Estimates for ideal, clean interfaces

When a film of orthorhombic ScGe(111) on tetragonal CuAlSe₂(103) is calculated with surrogate r2SCAN+rVV10 (remark: this method failed a lab check: work of separation), the separation work is 1.29 J m⁻².

We ran surrogate r2SCAN+rVV10 on P6222 TaGe2(10-11) on P63/mmc Zr(10-10) and found that its separation work is 3.81 J m⁻².

We ran surrogate r2SCAN+rVV10 on a film of tetragonal ZnF₂(110) on rutile-type CoF₂(100) and found that its separation work is 0.76 J m⁻².

When a film of MAX-phase Zr₂InN(0001) on rhombohedral B₁₃C₂(0001) is calculated with surrogate r2SCAN+rVV10, the separation work is 5.16 J m⁻².

We ran surrogate r2SCAN+rVV10 on a film of orthorhombic LaGaO₃(100) on α-SrTa₂O₆(001) and found that its separation work is 1.68 J m⁻².

We ran surrogate r2SCAN+rVV10 on the Y-ended YB₂(112̄1)–Ag(111) interface (remark: this method has passed no lab check, and failed one on pairs that react) and found that its ideal work of separation (W_sep) is 1.65 J m⁻².

We ran surrogate r2SCAN+rVV10 on a film of α-W(110) on CuAu-I-type MnPt(110) and found that its separation work is 4.65 J m⁻².

We ran surrogate r2SCAN+rVV10 on Fd-3m Si(111) on P-3m1 Er2O2Se(01-11) and found that its separation work is 1.47 J m⁻².

We ran surrogate r2SCAN+rVV10 on a film of hexagonal SrAg₅(0001) on Fe2P-type Pd₂Si(112̄1) and found that its separation work is 2.37 J m⁻².

We ran surrogate r2SCAN+rVV10 on Mg(0001) on NaCl(110) (rock salt structure) (remark: this method failed a lab check: a work of adhesion's change between two substrates) and found that its ideal work of separation (W_sep) is 0.33 J m⁻².

When a film of cubic Yb(110) on NaCl-type NdTe(100) is calculated with surrogate r2SCAN+rVV10, the separation work is 1.03 J m⁻².

We ran surrogate r2SCAN+rVV10 on a film of cubic Xe(111) on rhombohedral NdAlO₃(011̄2) and found that its separation work is 0.25 J m⁻².

We ran surrogate r2SCAN+rVV10 on a film of cubic antiperovskite Ca₃PN(110) on orthorhombic AgCuS(010) and found that its separation work is 1.03 J m⁻².

We ran surrogate r2SCAN+rVV10 on a film of monoclinic Nb₂Se₃(101̄) on hexagonal Hf₅Al₃N(101̄0) and found that its separation work is 1.43 J m⁻².

We ran surrogate r2SCAN+rVV10 on P6/mmm ScB2(11-20) on Cmcm TaB(010) and found that its separation work is 4.39 J m⁻².

When a film of orthorhombic Rb₂S₃(100) on cubic BaTe(100) is calculated with surrogate r2SCAN+rVV10, the separation work is 0.3 J m⁻².

We ran surrogate r2SCAN+rVV10 on a film of cubic CdTe(100) on tetragonal PrOCl(001) and found that its separation work is 0.22 J m⁻².

We ran surrogate r2SCAN+rVV10 on a film of fluorite-type DyH₂(111) on orthorhombic TiGe₂(010) and found that its separation work is 1.65 J m⁻².

We ran surrogate r2SCAN+rVV10 on a film of hexagonal NbAu₂(112̄0) on trigonal Si₃N₄(101̄0) (remark: this method failed a lab check: work of separation) and found that its separation work is 2.5 J m⁻².

We ran surrogate r2SCAN+rVV10 on a film of cubic ScAl₃(111) on rhombohedral Bi₂Te₂S(0001) (remark: this method failed a lab check: work of separation) and found that its separation work is 0.63 J m⁻².

When a film of rock-salt ThGe(100) on hexagonal BaAgP(101̄0) is calculated with surrogate r2SCAN+rVV10 (remark: this method failed a lab check: work of separation), the separation work is 1.3 J m⁻².

When P42/n Nb3Si(100) on P-31m Ta2N(10-10) is calculated with surrogate r2SCAN+rVV10, the separation work is 5.09 J m⁻².

When Pnma TiSi(110) on Cmcm ZrSi2(010) is calculated with surrogate r2SCAN+rVV10, the separation work is 2.94 J m⁻².

We ran surrogate r2SCAN+rVV10 on a film of tetragonal Pd₄S(100) on orthorhombic Sr₂Sn(001) (remark: this method failed a lab check: work of separation) and found that its separation work is 2.34 J m⁻².

When a film of rutile-type IrO₂(110) on hexagonal Sc₂O₂S(0001) is calculated with surrogate r2SCAN+rVV10 (remark: this method failed a lab check: work of separation), the separation work is 1.13 J m⁻².

When a film of tetragonal RuIn₃(001) on skutterudite IrAs₃(110) is calculated with surrogate r2SCAN+rVV10, the separation work is 2.04 J m⁻².

We ran surrogate r2SCAN+rVV10 on Fm-3m Ir(100) on Pnma CaH2(011) (remark: this method failed a lab check: work of separation) and found that its separation work is 2.94 J m⁻².

When a film of cubic Si(111) on hexagonal GaN(0001)B is calculated with surrogate r2SCAN+rVV10, the separation work is 2.78 J m⁻².

We ran surrogate r2SCAN+rVV10 on a film of orthorhombic FeB(001) on orthorhombic FeP₂(101) (remark: this method failed a lab check: work of separation) and found that its separation work is 3.21 J m⁻².

When a film of tetragonal Cu₂HgGeS₄(110) on orthorhombic Sc₂S₃(001) is calculated with surrogate r2SCAN+rVV10, the separation work is 0.9 J m⁻².

When a film of orthorhombic Cu₃Sn(021) on tetragonal AgInS₂(110) is calculated with surrogate r2SCAN+rVV10 (remark: this method failed a lab check: work of separation), the separation work is 1.19 J m⁻².

We ran surrogate r2SCAN+rVV10 on P4/mmm TaRu(110) on P-3m1 BaMg2Sb2(0001) (remark: this method failed a lab check: work of separation) and found that its separation work is 2.05 J m⁻².